Estimates for ideal, clean interfaces

crystal  theory  remark  W_sep [J m-2]
TaN(10-10) (P-62m)/tetragonal ZrS(001) interface  ML-estimated r2SCAN+rVV10  -  1.99
oP10-CrB4(001)/WC-type ZrTe(10-11) interface  ML-estimated r2SCAN+rVV10  -  3.02
Li(110)/Fe2P-type Pd2Si(11−21)  ML-estimated r2SCAN+rVV10  this method has passed no lab check, and failed one on pairs that react  2.29
loellingite FeAs2(010)/orthorhombic P(010) interface  ML-estimated r2SCAN+rVV10  -  0.33
tetragonal TiGa3(001)/cubic SrS(100) interface  ML-estimated r2SCAN+rVV10  this method failed a lab check: work of separation  0.78
hexagonal MnTe(0001)/InSe(0001) (P-6m2) interface  ML-estimated r2SCAN+rVV10  -  0.25
cubic Nb3Al2C(100)/cubic TaN(100) interface  ML-estimated r2SCAN+rVV10  -  3.82
Fm-3m LaTe(100) on Fm-3m Rb2O(110)  ML-estimated r2SCAN+rVV10  this method failed a lab check: work of separation  1.17
Pm-3n Mo3Si(110) on Fm-3m Ac(111)  ML-estimated r2SCAN+rVV10  -  3.01
bcc Cs(110)/C15 YPt2(110) interface  ML-estimated r2SCAN+rVV10  -  0.82
hexagonal ScB2(11-20)/hexagonal Nb5N6(10-10) interface  ML-estimated r2SCAN+rVV10  -  3.91
tetragonal TaAs(001)/cubic CdS(110) interface  ML-estimated r2SCAN+rVV10  this method failed a lab check: work of separation  1.93
bcc Ta(100)/post-perovskite CaPtO3(001) interface  ML-estimated r2SCAN+rVV10  this method failed a lab check: work of separation  4.81
monoclinic Sr2Ru3O10(10-1)/L12 NbRh3(100) interface  ML-estimated r2SCAN+rVV10  -  4.55
tetragonal Zr3Te(100)/cubic PdCu3(100) interface  ML-estimated r2SCAN+rVV10  -  3.04
α-GaGeTe(0001)/orthorhombic LaCrO3(110) interface  ML-estimated r2SCAN+rVV10  -  0.39